Formula, Space group, Method, Hole polaron binding [meV]
Li2Ga2Se3S, #5, ML-r2SCAN meta-GGA, 45
Ag2In2Se3S, #5, ML-r2SCAN meta-GGA, 14.7